Learned estimates of DFT results for possibly hypothetical materials

crystal & functional & remark & hole barrier from the first layer into the second [eV] \\
\hline
Al$_{0.5}$Ga$_{0.5}$P$_{0.8125}$Sb$_{0.1875}$/In$_{0.3125}$Al$_{0.6875}$As heterojunction on GaAs(001) & ML-HSE06 with spin–orbit coupling & this method failed a lab check & 0.01 \\